ML estimates for real and hypothetical materials (not first-principles results):

[ML-r2SCAN] Ba₂NaNb₂O₈ in C2/m, calculated at 300 K: median vg of heat-carrying phonons = 2.40 km/s
[ML-r2SCAN+rVV10] NdHo3S6 in P21/m: Debye velocity = 2.81 km/s